Machine-learning estimates, not calculations

We ran ML-r2SCAN+rVV10 on Ni₃Si(100) on a TiAl(001) substrate and found that its separation work is 5.6 J m-2.